Machine-learning estimates, not calculations

According to ML-estimated r2SCAN+rVV10, a Cr(110)/W-terminated W2B(001) stack (remark: this method has passed no lab check, and failed one on pairs that react) has a work of separation W_sep of 5.6 J m⁻².

At the ML-estimated r2SCAN+rVV10 level, hexagonal Re(0001)/cubic ZnS(100) (remark: this method failed a lab check: work of separation) shows a work of separation W_sep of 2.5 J m⁻².

According to ML-estimated r2SCAN+rVV10, a Ca(111)/polar orthorhombic hafnia-structured ZrO2(110) stack (remark: this method failed a lab check: a work of adhesion's change between two substrates) has a work of separation W_sep of 1.6 J m⁻².

At the ML-estimated r2SCAN+rVV10 level, Pm-3m TaIr3(111) on P63/mmc Hf(0001) shows a work of separation W_sep of 5.5 J m⁻².

At the ML-estimated r2SCAN+rVV10 level, monoclinic Cu6Sn5(100)/orthorhombic inverse perovskite Sr3SiO(100) (remark: this method failed a lab check: work of separation) shows a work of separation W_sep of 1.5 J m⁻².

At the ML-estimated r2SCAN+rVV10 level, zircon-type ThSiO4(100)/zircon-type TbAsO4(100) shows a work of separation W_sep of 1.9 J m⁻².

At the ML-estimated r2SCAN+rVV10 level, a Ce(111)/SrF2(110) stack (remark: this method failed a lab check: a work of adhesion's change between two substrates) shows a work of separation W_sep of 0.8 J m⁻².

At the ML-estimated r2SCAN+rVV10 level, CsCl-type ErMg(100)/cubic HfW2(110) shows a work of separation W_sep of 3.7 J m⁻².